Note: every value here is a machine-learned estimate of the named method's result; none was calculated or measured. Some random noise has been added.

Here the bulk-to-interface transfer energy (dopant energy at the best interface site minus that in the semiconductor) for B substituting for Si sitting between the Yb3Si5 film and the SiGe(001) surface (remark: an idealized interface) is given by ML-predicted r2SCAN as -1.06 eV.
Applied to Zn occupying one Si site sitting between the ZrMo2 film and the SiGe(110) surface (remark: an idealized interface), ML-predicted r2SCAN gives the segregation energy per dopant atom as about -1.2 eV.
Applied to P at a site normally held by Si at the buried interface of amorphous Y0.6B0.4O1.5-covered Si(001) (remark: an idealized interface; a learned potential made the glass), ML-predicted r2SCAN gives the minimum segregation energy (interface minus semiconductor interior, at the most favourable site) as -0.7 eV.
Property: bulk-to-interface segregation energy; system: interstitial W at the VN (rock salt)/Si(110) interface (remark: an idealized interface); ML-predicted r2SCAN value: -1.5 eV.
Density functional theory with ML-predicted r2SCAN puts the interface segregation energy (lowest-energy interface site minus semiconductor bulk site) for the Bi-on-Si substitution at the Mo3Si (A15)/Si(110) interface (remark: an idealized interface) at about -1.3 eV.
The short answer is that the ML-predicted r2SCAN dopant segregation energy for substitutional Te at the buried interface of BaGe-covered Si(001) (remark: an idealized interface) is about -2.3 eV.
This section concerns Se occupying one Ge site at the junction of Sn and Ge(111) (remark: an idealized interface), whose segregation energy per dopant atom in ML-predicted r2SCAN is -2.6 eV.
Question: For a single Sn atom replacing Si at the interface of Si(110) with an overlayer of Cu (remark: an idealized interface), what is the segregation energy per atom (most stable interface position minus a position inside the semiconductor) in ML-predicted r2SCAN? Answer: -0.1 eV.
The segregation energy (best interface site versus semiconductor bulk, negative values favour pile-up) obtained with ML-predicted r2SCAN for EuSi2 (ThSi2 type) on Si(110) with an extra Cu atom between lattice sites at the interface (remark: an idealized interface) is -1.87 eV.
Method: ML-predicted r2SCAN; property: dopant segregation energy; structure: an interface between Cr (bcc) and Ge(111) containing Ga at a site normally held by Ge (remark: an idealized interface); value: about -0.29 eV.
Estimated segregation energy (best interface site versus semiconductor bulk, negative values favour pile-up) for an interstitial Ta atom at the plane of contact between amorphous Zr0.9Y0.1O1.95 and Si(001) (remark: an idealized interface; a learned potential made the glass) (ML-predicted r2SCAN): about -0.23 eV.
Next is the Mo interstitial at the boundary between Ge(001) and a film of amorphous La0.6Al0.4O1.5 (remark: an idealized interface; a learned potential made the glass), where ML-predicted r2SCAN puts the interfacial segregation energy (energy at the preferred interface site, taking the semiconductor interior as zero) at -3.3 eV.
Method: ML-predicted r2SCAN; property: segregation energy (best interface site versus semiconductor bulk, negative values favour pile-up); structure: Gd on SiGe(001) with interstitial Mn at the interface (remark: an idealized interface); value: about -3.6 eV.
This section concerns an extra W atom between lattice sites at the interface that SiGe(001) forms with Ni3Si (remark: an idealized interface), whose energy of segregation (dopant at the optimal interface site minus dopant in the semiconductor) in ML-predicted r2SCAN is -2.32 eV.
Note on interstitial Na at the junction of Au (fcc) and Si(110) (remark: an idealized interface): interfacial dopant segregation energy with ML-predicted r2SCAN is -2.0 eV.
The ML-predicted r2SCAN functional places the interface segregation energy for TiGe2 on SiGe(001) with Ga occupying one Si site at the interface (remark: an idealized interface) at -0.38 eV.
